Surrogate-model predictions

When a defect pair of Sc replacing Hf and Te replacing O (ScHf–TeO) in o-HfO2 (Pca2_1) is calculated with surrogate HSE06, the pair binding energy for (Sc_Hf–Te_O)[3+] from Sc_Hf[-] + Te_O[4+] (energy released on pairing) is 1.58 eV.
We ran ML-r2SCAN on W-vacancy-assisted migration of W-site Bi in bcc W and found that its migration barrier is 2.31 eV.
When a defect pair of Sb replacing Ga and Si replacing Ga (SbGa–SiGa) in hexagonal GaN is calculated with ML-estimated HSE06, the pair binding energy for (Sb_Ga–Si_Ga)[+] from Sb_Ga[2+] + Si_Ga[+] + 2 e⁻ (energy released on pairing) is -0.35 eV.
We ran ML-r2SCAN on migration of the Pt interstitial in zinc-blende ZnSe (+2 charge state) and found that its migration barrier is 0.93 eV.
We ran ML-HSE06 on a defect pair of Nb replacing Ga and a Be interstitial (Nb_Ga–Be_i) in zinc-blende GaAs (F-43m) and found that its pair binding energy for Fermi level at the conduction band minimum (energy released on pairing) is 0.59 eV.
We ran ML-predicted HSE06 on a defect pair of S replacing Se and Si replacing W (SSe–SiW) in 2H-WSe2 and found that its pair binding energy for (S_Se–Si_W)[0] from S_Se[0] + Si_W[0] (energy released on pairing) is 0.02 eV.
We ran ML-estimated r2SCAN on Br migration by the interstitial mechanism in BAs (F-43m) (zinc-blende, charge -1) and found that its migration barrier is 1.52 eV.
We ran surrogate HSE06 on a defect pair of a Cr interstitial and a Fe interstitial (Cr_i–Fe_i) in diamond cubic Si and found that its pair binding energy for (Cr_i–Fe_i)[0] from Cr_i[0] + Fe_i[0] (energy released on pairing) is 0.56 eV.
When a defect pair of B replacing Al and a vanadium interstitial in corundum (Al2O3) is calculated with ML-estimated HSE06, the pair binding energy for Fermi level in the middle of the gap (energy released on pairing) is 1.3 eV.
When a defect pair of Mn replacing Al and Ti replacing Al (MnAl–TiAl) in w-AlN is calculated with ML-HSE06, the pair binding energy for (Mn_Al–Ti_Al)[+] from Mn_Al[0] + Ti_Al[+] (energy released on pairing) is 0.17 eV.
When migration of the H interstitial in bulk 2H-MoS2 (+1 charge state) is calculated with ML-estimated r2SCAN, the migration barrier is 0.54 eV.
When F on O's site next to interstitial C in cubic Sc2O3 (Ia-3) is calculated with ML-HSE06, the pair binding energy for (F_O–C_i)[2-] from F_O[0] + C_i[2-] (energy released on pairing) is 1.17 eV.
We ran ML-HSE06 on a defect pair of Ti replacing Si and a Ni interstitial (Ti_Si–Ni_i) in zircon-type HfSiO4 (remark: shallow levels aren't counted) and found that its (2+/+) charge transition level below the CBM is 4.74 eV.
When Ni on Be's site next to interstitial Cu in wurtzite BeO (P63mc) is calculated with ML-estimated HSE06, the pair binding energy for (Ni_Be–Cu_i)[+] from Ni_Be[0] + Cu_i[+] (energy released on pairing) is 0.48 eV.
We ran ML-r2SCAN on migration of the P interstitial in rutile TiO2 (-1 charge state) and found that its migration barrier is 1.21 eV.
We ran surrogate HSE06 on As on B's site next to F on N's site in h-BN (P63/mmc) (remark: shallow levels aren't counted) and found that its (-/2-) charge transition level above the VBM is 5.44 eV.